Machine-learning estimates for possibly hypothetical materials (not simulated directly)

At the ML-r2SCAN shifted to the HSE06 gap + SOC level, rubidium platinum fluoride (Rb₂PtF₈) [C2/m, monoclinic] shows a predicted offset of the absorption onset above the band gap of 0.038 eV.
According to ML-r²SCAN, yttrium cadmium sulfide (Y₄CdS₂) [Cmcm, orthorhombic] has a transverse elastic wave velocity vt of 2.72 km/s.
According to ML-r²SCAN, LaSAl₂ [Cmcm, orthorhombic] has a spectral width of the hyperbolic regime of 0.000 eV.
At the ML-r²SCAN level, magnesium zinc oxide (MgZn₂O₃) [Cc, monoclinic] shows a polaron effective mass m*p (electron) of 0.322 m₀.
According to ML-r2SCAN+U, Cs₂NiGeO₄ [P-1, triclinic] has a widest gap in the phonon density of states of 129 1/cm.
At the ML-r²SCAN level, Am(OH)2Br [P21/m] shows a cohesive energy Ec of 4.25 eV atom⁻¹.
At the ML-r2SCAN+rVV10 level, amorphous Mo78S22 oxide (remark: a learned potential made the glass) shows an average bond length of 1.857 angstrom.
According to ML-r²SCAN, intermetallic In₃Au [R-3m, rhombohedral] has an inverse volume compressibility of 55 GPa.